Machine-learning estimates:

## Cs2Cr2USe6 [C2/m]
ML-r²SCAN+rVV10 results
hole mass: 5.3 m_e

## LaI3 [P21/c]
ML-r²SCAN+rVV10 results
hole mass: 1.48 m_e